Machine-learning estimates, not calculations

crystal; system; method; migration barrier [eV]
wurtzite zinc oxide; vacancy-mediated manganese diffusion on the zinc sublattice, q=-1; surrogate DFT-r2SCAN; 1.19
diamond-cubic germanium; vacancy-mediated tin diffusion on the germanium sublattice, q=-2; estimated DFT-r2SCAN; 1.14
zinc-blende boron arsenide; Zr_i migration, q=+2; ML-estimated DFT-r2SCAN; 2.33